- tetragonal MgSO₄ in #88, C_{O}: ML-HSE06 hybrid DFT (remark: further charges may be stable) ε(−/0) − Ev 4.43 eV
- La₂O₃-Ta₂O₅-SiO₂ glass (34.7 mol% SiO₂ and 19.8 mol% Ta₂O₅, balance La₂O₃): an ML model of a learned potential density 6.00 g/cc
- monoclinic LiTl₃Zr₂S₆ in #12: ML-r2SCAN meta-GGA me* 1.02 m_e
- P63/mmc BN(0001) on P2/c GdTaO4(001): ML-r2SCAN+rVV10 with HSE06 band edges (remark: 4f levels left out) hole barrier from BN into GdTaO₄ 1.84 eV
- monoclinic Ca₂MgWO₆ in #5: ML-GGA-PBEsol bulk elastic modulus 132 GPa
- monoclinic Ba₂Y₂S₅ in #10, sulfur vacancy migration, ion charge: -2, path: the easiest: ML-r2SCAN+rVV10 on a learned potential's paths activation energy for migration 1.21 eV
- orthorhombic Au₂O(SeO₃)₂ in #32, Cl_{O}: ML-HSE06 hybrid DFT (remark: further charges may be stable) ε(0/+) − Ev 1.98 eV
- Ba2MgTi3O9 in P4/mmm: ML-r2SCAN+rVV10 E_form -3.37 eV per atom
- trigonal Co₂Si in #164: ML-r2SCAN meta-GGA (remark: without LO-TO splitting) ω_max(Γ) 373 cm^-1
- junction between AlP and In₀.₁₈₇₅Al₀.₀₆₂₅Ga₀.₇₅As₀.₈₇₅Sb₀.₁₂₅ on GaAs(001): ML-HSE06 + spin-orbit coupling (remark: this method failed a lab check) electron barrier from AlP into In₀.₁₈₇₅Al₀.₀₆₂₅Ga₀.₇₅As₀.₈₇₅Sb₀.₁₂₅ 0.22 eV
- monoclinic K₂TiSe₂S₆ in #14: ML-r2SCAN+rVV10 valence-band hole effective mass 1.46 m_e
- hexagonal YCr₃S₃ in #194: ML-r2SCAN+rVV10 predicted bandgap energy 0.00 eV
- ZrRuSi/4H-SiC (0001) metal-semiconductor junction: ML-r2SCAN with HSE06 band edges (remark: this method failed a lab check) electron Schottky barrier 1.21 eV
- Cs6Au2I3Cl in C2/m: ML-r2SCAN+rVV10 E_form -1.34 eV per atom
- SrF₂ (111) [Fm3̄m]/YNiBi (100) [F4̄3m] heterointerface: ML-r2SCAN+rVV10 with HSE06 band edges hole barrier from SrF₂ into YNiBi -7.00 eV
- Pnma CaSc2O4(100) on P-3m1 BaMg2P2(0001), fit 2: ML-r2SCAN+rVV10 with HSE06 band edges hole barrier from CaSc₂O₄ into BaMg₂P₂ -2.52 eV
- Sr5OF8 in C2/m, (10-1) surface: an ML model of the study of adsorption in HSE06+D4 (starting from r2SCAN+rVV10's structures) S adsorption energy (HSE06+D4) 0.34 eV
- monoclinic Ba₇Au₂S₆F₈ in #12, neutral V_{Au}, Au-rich: ML-r2SCAN meta-GGA energy of formation 1.64 eV
- monoclinic C₁₁H₁₀BrNO₃ in #4: ML-r2SCAN+rVV10 E_form -0.21 eV per atom
- amorphous Si79La12B9 oxynitride with 77% N: ML-r2SCAN with HSE06's shift (remark: a learned potential made the glass; this method failed a lab check) predicted optical band gap (Tauc) 4.47 eV
- SiO₂-SrO glass (43 mol% SrO, balance SiO₂): ML-r2SCAN meta-GGA (remark: a learned potential made the glass) formation energy -3.12 eV per atom
- Bi₂O₂Se (103) [I4/mmm]/Gd₃BiO₃ (201̄) [C2/m] interface, fit 2: ML-r2SCAN+rVV10 (remark: this method failed a lab check) interface separation energy 1.43 J/m2
- Ir (111)/TiO2-terminated SrTiO₃ (001) (cubic perovskite structure) interface: ML-r2SCAN+rVV10 with HSE06 band edges electron Schottky barrier 0.64 eV
- tetragonal Ni₂MnGe in #123, one nickel and one manganese atom with their lattice sites swapped, charge: 0: ML-r2SCAN meta-GGA defect formation energy E_form of a closely spaced antisite pair 0.45 eV
- trigonal Ti₃MoAs₄ in #164: ML-r2SCAN meta-GGA Drude plasma frequency 2.49 eV
- amorphous Si56Sr26Ti18 oxide: ML-r2SCAN meta-GGA (remark: a learned potential made the glass) predicted E_gap (incl. tail states) 3.35 eV
- tetragonal CrGaF₅ in #83: ML-r2SCAN+U E_form -2.82 eV per atom
- monoclinic SiSe₂ in #14, I_{Se}, at the chemical potential limit most favorable to the defect: ML-r2SCAN+rVV10 with HSE06 band edges (remark: further charges may be stable) formation energy ΔEf with the Fermi level at the center of the bandgap 1.70 eV
- PtAl₂/diamond (001) metal-semiconductor junction: ML-r2SCAN meta-GGA interfacial energy per unit area (γ_int) 4.12 J/m2
- hexagonal Ag in #194, isolated Rh impurity: ML-r2SCAN meta-GGA solution energy E_sol (elemental solute reference) 0.78 eV
- rhombohedral Na₂BeO₄ in #160: ML-r2SCAN meta-GGA shear modulus μ 27.9 GPa
- monoclinic BaGe₃ in #14: ML-r2SCAN and r2SCAN+rVV10 static dielectric constant 23.7